Estimates, from a fitted model

Columns: ML-estimated dielectric constant; ML-estimated band gap [eV]; ML-estimated formation energy [eV/atom]
K<sub>9</sub>Sr<sub>2</sub>Yb<sub>3</sub>Ge<sub>8</sub>O<sub>27</sub> | 9.5 3.7 -2.50
Ca2.96Ba0.04LaTa3O12 | 31.2 4.5 -3.39
HgCrO4 | 9.8 2.2 -1.23
Gd<sub>2</sub>SiSnO<sub>6</sub> | 16.2 3.8 -3.15
Al<sub>2</sub>Ga<sub>7</sub>As<sub>9</sub> | 12.4 1.7 -0.46
Li<sub>3</sub>Co<sub>2</sub>P<sub>3</sub>O<sub>12</sub> | 7.1 3.0 -2.33
MgHfTa<sub>2</sub>O<sub>8</sub> | 22.0 4.6 -3.30
Sr<sub>3</sub>MgO<sub>4</sub> [No. 225] | 13.3 5.4 -3.04
CoCu<sub>0.02</sub>Ni<sub>0.98</sub>O<sub>2</sub> | 11.1 2.6 -1.27
Ba<sub>2</sub>O<sub>3</sub> | 17.4 3.5 -2.45
AgTa0.76Nb0.24O3 [Pbcm] | 307 3.0 -2.19
Nb<sub>0.7</sub>As<sub>0.3</sub>F<sub>5</sub> [No. 194] | 5.4 6.0 -2.86
Ge₃(ErO₃)₄ | 10.1 5.4 -3.08
Ca<sub>2</sub>Zn<sub>2</sub>H<sub>2</sub>S<sub>2</sub>O<sub>11</sub> | 9.0 6.2 -2.09
Li<sub>2</sub>AgSbSe<sub>4</sub> | 11.4 1.3 -0.61
Sc<sub>1.09</sub>Yb<sub>0.91</sub>Si<sub>2</sub>O<sub>7</sub> | 9.5 4.2 -3.51
BaTiTeO<sub>6</sub> | 14.5 3.3 -2.48
MoI<sub>6</sub> | 9.3 0.8 -0.17
Sr<sub>3</sub>MnNb<sub>2</sub>O<sub>9</sub> [No. 164] | 41.6 2.5 -3.09
Mn<sub>2</sub>CO<sub>4</sub> | 9.8 4.9 -1.90
Zr<sub>2</sub>H<sub>2</sub>O<sub>3</sub> | 19.9 3.7 -2.56
YbZrNbO<sub>6</sub> | 24.5 4.0 -3.50
SiIn<sub>4</sub>Se<sub>8</sub> | 12.9 1.9 -0.63
Ca<sub>3</sub>FeNb<sub>2</sub>O<sub>9</sub> | 29.1 1.8 -3.00